Assume the ML-estimated highest phonon frequency ω_max of Gd1.71Sc2.29S6 is 340 cm⁻¹.
Students should remember that Eu0.7Sr0.3B5.86 has an ML-estimated highest phonon frequency of 1245 cm⁻¹.
We take the ML-estimated highest phonon frequency ω_max of Ba2FeSe3 to be 230 cm⁻¹.
Per our discussion, AgEu4NiO10V has an ML-estimated highest zone-centre phonon frequency of 720 cm⁻¹.
Similarly, the ML-estimated highest phonon frequency of NiCd2As2 is 27.3 meV.
Re: ML-estimated highest phonon frequency of LaGa3B4O12
It's 1300 cm^-1.
Likewise, Cs6K2Te3Cl20 possesses an ML-estimated maximum zone-centre phonon frequency of 8.9 THz.